formula	space group	case	functional	remark	result
tetragonal BaCu₂O₂(100) deposited on tetragonal MgAs₄(101)	-	-	ML-r2SCAN+rVV10	this method failed a lab check	work of separation 1.10 J/m²
ZnSnAsP	Cc	-	ML-r2SCAN+rVV10	without LO-TO splitting	top optical phonon 338 cm⁻¹
Pd8AlSb2	C2/m	(10-1) surface	ML-RPBE	-	adsorption energy of OOH by RPBE 3.60 eV
HfS₂ monolayer contacted by Pb(111)	-	-	ML-r2SCAN+rVV10 with HSE06 band edges	this method failed a lab check	electron barrier 0.25 eV
β-(In₀.₁₂₅Ga₀.₈₇₅)₂O₃/β-AlIn₀.₂₅Ga₀.₇₅O₃ heterostructure (substrate: β-Al₁.₅In₀.₅O₃(001))	-	-	an ML model of a dielectric-dependent hybrid + SOC	this method failed a lab check	electron barrier from the first layer into the second 0.69 eV
WB₂ (tungsten diboride)	I4/mmm	-	ML-r²SCAN	-	mean linear thermal expansion at 300 K 5.2 ppm/K
CaGeF₆	R3̄	-	ML-r2SCAN+U	-	shear modulus 16.6 GPa
BeSO₄ (beryllium sulfate)	Pmmn	(010) slab	ML-r²SCAN	-	ionization potential 8.76 eV
Sr₀.₅Pb₀.₅HfO₃/LaAl₀.₅Y₀.₅O₃ heterostructure (substrate: BaTiO₃(001))	-	-	an ML model of a dielectric-dependent hybrid + SOC	this method failed a lab check	electron barrier from the first layer into the second 2.09 eV
W₃Rh on top of amorphous ZrO₂, interfacial oxygen 2 nm⁻²	-	-	ML-r²SCAN	a learned potential made the glass; this method failed a lab check	effective work function 4.22 eV
Ag₃Al₂(PS₄)₃	C2/c	-	ML-r²SCAN	-	mean electron mass 2.10 electron masses
Zn₃SbRh₄O₉	P1	-	ML-r2SCAN+U	-	shear modulus 54 GPa
La₃VO₇	P6₃	-	ML-r²SCAN	-	hole mass 4.0 m_e
crystalline IrNb on top of amorphous ZrO₂, interfacial oxygen 4.5 nm⁻²	-	-	ML-r²SCAN	a learned potential made the glass; this method failed a lab check	effective work function 4.30 eV
PtSn on top of amorphous SiO₂	-	-	ML-r²SCAN	a learned potential made the glass	unrelaxed work of separation 0.07 J/m²
BiOI monolayer contacted by Sb(0001)	-	-	ML-r2SCAN+rVV10 with HSE06 band edges	this method failed a lab check	electron barrier -0.25 eV